These calculated values have been blurred a little, so none is exact

According to approximate HSE, Ba on Hf's site next to S on O's site in monoclinic HfO2 [P21/c] has a pairing energy (Fermi energy at the conduction band edge, positive means attraction) of 0.47 eV.